According to ML-r²SCAN, Hf2MoCu intermetallic [P4/mmm] has a colour CIELAB (L*) of 75.